Estimates for ideal, clean interfaces

Task: estimate the ML-estimated r²SCAN+rVV10 result for hexagonal PtSn(10-10) on top of hexagonal YGa2(0001).
Answer: work per unit area to separate the interface into two free surfaces 2.53 J/m^2

Task: estimate the ML-estimated r²SCAN+rVV10 result for CsCl-type HoRh(110) on top of tetragonal MnIr(112).
Answer: work per unit area to separate the interface into two free surfaces 3.64 J/m^2

Task: estimate the ML-estimated r²SCAN+rVV10 result for hexagonal NbSe2(0001) on top of orthorhombic Ta5B6(111).
Answer: work per unit area to separate the interface into two free surfaces 1.67 J/m^2

Task: estimate the ML-estimated r²SCAN+rVV10 result for cubic TiW(100) [bcc (100)] on top of L12 ThRh3(100).
Answer: work per unit area to separate the interface into two free surfaces 5.98 J/m^2

Q: What does ML-estimated r²SCAN+rVV10 give for orthorhombic RbO(011) on top of tetragonal InGaSb2(100) [zincblende (110)]?
A: The work per unit area to separate the interface into two free surfaces is 0.3 J/m^2.

Task: estimate the ML-estimated r²SCAN+rVV10 result for trigonal GeO2(10-11) on top of cubic BeSe(110).
Answer: work per unit area to separate the interface into two free surfaces 0.69 J/m^2

Task: estimate the ML-estimated r²SCAN+rVV10 result for cubic LaPt2(100) on top of cubic AuZn(111).
Answer: work per unit area to separate the interface into two free surfaces 2.68 J/m^2

Q: What does ML-estimated r²SCAN+rVV10 give for an AgMg(110)/rutile-type TiO2(101) stack (remark: this method failed a lab check: a work of adhesion's change between two substrates)?
A: The reversible work per unit area to separate the interface into two free surfaces is 1.48 J/m^2.